Surrogate-model predictions

With ML-predicted r²SCAN+rVV10, we obtain for P63/mmc V2AlC(0001) on P-3m1 Ag2F(10-10) an ideal work of separation of 3.25 J/m2. Calculations on P63/mmc WSe2(0001) on R-3m RbSmO2(10-14) with ML-predicted r²SCAN+rVV10 yield an ideal work of separation of 0.42 J/m2. With ML-predicted r²SCAN+rVV10, we obtain for Pnma NiSi(011) on Pnma SrCaSn(100) (remark: this method failed a lab check: work of separation) an ideal work of separation of 1.76 J/m2. Calculations on P-421c Pd4S(110) on P63/mmc AuSn(10-10) with ML-predicted r²SCAN+rVV10 yield an ideal work of separation of 2.68 J/m2. Calculations on Fd-3m ZnAl2S4(110) on Cmc21 Sr2Nb2O7(010) with ML-predicted r²SCAN+rVV10 yield an ideal work of separation of 0.72 J/m2. Calculations on Fm-3m Co(100) on Cmc21 Si2N2O(010) with ML-predicted r²SCAN+rVV10 (remark: this method failed a lab check: work of separation) yield an ideal work of separation of 2.31 J/m2. Calculations on P63/mmc Ti3AlC2(0001) on Fd-3m MgCu2(100) with ML-predicted r²SCAN+rVV10 yield an ideal work of separation of 3.31 J/m2. Calculations on I4/mmm In(001) on R-3m KLaTe2(0001) with ML-predicted r²SCAN+rVV10 (remark: this method failed a lab check: work of separation) yield an ideal work of separation of 0.45 J/m2. Calculations on P4/mmm Sr2Nb5O9(001) on Pm-3m Ti3AlN(100) with ML-predicted r²SCAN+rVV10 yield an ideal work of separation of 3.06 J/m2. With ML-predicted r²SCAN+rVV10, we obtain for I4/mcm Zr2Si(101) on P63/mmc Hf(0001) an ideal work of separation of 3.37 J/m2. With ML-predicted r²SCAN+rVV10, we obtain for the interface between Pd(001) and TaN-ended ε-Fe2N-structured Ta2N(10−11) (remark: this method has passed no lab check, and failed one on pairs that react) an ideal work of separation of 3.76 J/m2. Calculations on Im-3m Li(100) on Pm-3n V3Si(100) with ML-predicted r²SCAN+rVV10 yield an ideal work of separation of 2.1 J/m2. With ML-predicted r²SCAN+rVV10, we obtain for R-3m PdCoO2(0001) on Pm-3m Ni3Si(111) an ideal work of separation of 4.76 J/m2. Calculations on La(001) on Ti5Si3(10−10) (Mn5Si3 structure) with ML-predicted r²SCAN+rVV10 (remark: this method has passed no lab check, and failed one on pairs that react) yield an ideal work of separation of 2.42 J/m2. With ML-predicted r²SCAN+rVV10, we obtain for Fm-3m Ar(100) on Pca21 ZrO2(100) an ideal work of separation of 0.21 J/m2. With ML-predicted r²SCAN+rVV10, we obtain for I41/amd YSi2(001) on Fm-3m NiSi2(110) an ideal work of separation of 1.58 J/m2. With ML-predicted r²SCAN+rVV10, we obtain for P-421c Pd4Se(100) on Pm-3m ScPt3(110) an ideal work of separation of 3.58 J/m2. With ML-predicted r²SCAN+rVV10, we obtain for Fd-3m ZrW2(111) on P63/mmc Zn(0001) an ideal work of separation of 3.43 J/m2. With ML-predicted r²SCAN+rVV10, we obtain for Pnma SrZrO3(001) on I-42d CuInSe2(110) an ideal work of separation of 1.04 J/m2. Calculations on I41/amd Sn(100) on P-3m1 Co2AlSi2(11-20) with ML-predicted r²SCAN+rVV10 yield an ideal work of separation of 1.72 J/m2. With ML-predicted r²SCAN+rVV10, we obtain for P63/mmc Ti(10-10) on P63/mmc Tb(10-10) an ideal work of separation of 2.97 J/m2. Calculations on Co(0001) on MoSi-ended Mo3Si(001) (A15 structure) with ML-predicted r²SCAN+rVV10 (remark: this method has passed no lab check, and failed one on pairs that react) yield an ideal work of separation of 4.48 J/m2. Calculations on P21/m ZrTe3(001) on Fddd TiSi2(111) with ML-predicted r²SCAN+rVV10 yield an ideal work of separation of 0.63 J/m2. Calculations on Fd-3m Ti2C(110) on I41/amd Sn(100) with ML-predicted r²SCAN+rVV10 yield an ideal work of separation of 3.45 J/m2. With ML-predicted r²SCAN+rVV10, we obtain for Im-3m K(100) on Im-3m Li(100) an ideal work of separation of 0.36 J/m2. With ML-predicted r²SCAN+rVV10, we obtain for P21/c Co2Al9(001) on P3m1 CuScS2(11-20) (remark: this method failed a lab check: work of separation) an ideal work of separation of 1.69 J/m2. Calculations on Fd-3m LiGa(100) on Cmcm ZrGe2(010) with ML-predicted r²SCAN+rVV10 yield an ideal work of separation of 1.99 J/m2. Calculations on P63/mmc Hf3Al3C5(0001) on I4/mcm Ta2B(101) with ML-predicted r²SCAN+rVV10 yield an ideal work of separation of 3.83 J/m2. Calculations on R32 Ni3S2(10-11) on P63/mmc Pt2B(0001) with ML-predicted r²SCAN+rVV10 yield an ideal work of separation of 2.18 J/m2. Calculations on R-3m KLaTe2(0001) on Cmc21 Cs2Se3(110) with ML-predicted r²SCAN+rVV10 yield an ideal work of separation of 0.4 J/m2. With ML-predicted r²SCAN+rVV10, we obtain for C2/c GdNbO4(110) on R-3m CaCN2(11-20) an ideal work of separation of 1.2 J/m2. With ML-predicted r²SCAN+rVV10, we obtain for P63/mmc Dy(10-11) on I4/mmm TiH2(101) an ideal work of separation of 2.16 J/m2.